Approximate values from a learned model for materials that may not exist

When non-crystalline Si0.49Na0.32Zr0.19O1.52 is calculated with ML-r2SCAN+rVV10 (remark: a learned potential made the glass), the mass density ρm is 2.95 g/cm^3.
We ran ML-r2SCAN with hybrid band edges on amorphous Zr0.3Ti0.7O2 on Si (remark: a learned potential made the glass; this method failed a lab check) and found that its electron tunneling barrier is 0.25 eV.
When a neutral N vacancy in C9H15BN8 (P-1) (N-rich) is calculated with ML-r2SCAN, the E_f is 1.98 eV.
We ran ML-HSE06 on SrMnTlCl5 (C2/c, monoclinic) and found that its predicted electronic band gap is 5.25 eV.
When crystalline Pd on amorphous Al2O3 is calculated with ML-r2SCAN (remark: a learned potential made the glass; this method failed a lab check), the effective work function is 5.33 eV.
When Ag alloyed with Cr (T = 550 K) is calculated with ML-r2SCAN, the free energy change per solute atom on segregation from the bulk to grain boundaries is -0.04 eV.
We ran ML-r2SCAN on HfGa3 on a ZnO (000-1) substrate and found that its interface energy E_int is -2.19 J/m^2.
When the CaAg (001)/MgO (100) interface is calculated with ML-r2SCAN+rVV10 with HSE06 band edges (remark: this method failed a lab check), the Schottky barrier height for electrons is 2.37 eV.
We ran ML-r2SCAN+rVV10 with HSE06 band edges on Cd (0001) bonded to NaF (110) and found that its Schottky barrier height for electrons is 3.22 eV.
We ran ML-r2SCAN on Tm on an AlP (001) substrate and found that its interface energy E_int is -1.81 J/m^2.
When Ta5TiZn6Ga3Pt2 (Pmm2, orthorhombic) is calculated with ML-PBEsol, the predicted electronic band gap is 0.00 eV.
When the (111) surface of Sr2CoTaO6 (Fm-3m) (from the bulk band edges) is calculated with ML-HSE06, the IP is 5.87 eV.
When the Sn3V2Ga6 (110) surface (Pmmn, orthorhombic) is calculated with ML-r2SCAN, the γ_surf is 0.87 J/m^2.
We ran an ML model of the study of a defect (r2SCAN, against HSE06's band edges, with one trapped carrier's self-interaction removed) on the F_i defect in ZnCN2 (I-42d, tetragonal) (remark: further charges may be stable) and found that its E_f(defect) at EF = (EV + EC)/2 for the most favorable chemical potentials is 1.38 eV.
When K vacancy (V_K) diffusion in K3PtF7 (P4/mbm, tetragonal) (ion charge: 1, path: the easiest) is calculated with ML-HSE06 on a learned potential's paths, the Em is 0.50 eV.
When RhGe on Si(111), with segregated Cl is calculated with ML-r2SCAN with HSE06 band edges (remark: this method failed a lab check), the Schottky barrier height for electrons is 0.52 eV.